compound	space group	theory	result
Cs2SrCdI6	R3	ML-HSE06 hybrid DFT	estimated electronic band gap E$_g$ with SOC included 3.21 eV
Pd$_3$Ni$_2$In$_2$	C2/m, No. 12	ML-r2SCAN meta-GGA	imaginary part of the interband dielectric function at 2 eV 15.3